Machine-learning estimates for known or invented materials (not simulated directly):

## TiMnFeBe in F-43m, neutral missing iron atom, Fe-rich
ML-r²SCAN results
formation energy E_f: 1.27 eV

## Ge2As2S7 in Pba2, neutral S vacancy, S-rich
ML-r²SCAN results
formation energy E_f: 0.89 eV